Machine-learning estimates, not calculations

Compound  Method  Remark  Work of separation [J/m²]
Hf (10-11) deposited on PbTi3O7 (001)  ML-predicted r2SCAN+rVV10  this method failed a lab check: work of separation  3.1
Fe4N (100) deposited on YH2 (111)  ML-predicted r2SCAN+rVV10  -  2.3
PbTe (100) deposited on BaTiF6 (10-10)  ML-predicted r2SCAN+rVV10  -  0.2
I4/mcm Pt3Ge(211) on P4/mmm NbIr(101)  ML-predicted r2SCAN+rVV10  -  4.3
YGa2 (10-11) deposited on VTc (111)  ML-predicted r2SCAN+rVV10  -  3.4
Fe3Al2Si4 (010) deposited on TiTe2 (0001)  ML-predicted r2SCAN+rVV10  -  1.1
Rh2P (110) deposited on La2TiO5 (001)  ML-predicted r2SCAN+rVV10  this method failed a lab check: work of separation  1.5
LaPb3 (110) deposited on Mo3Al2C (100)  ML-predicted r2SCAN+rVV10  -  2.3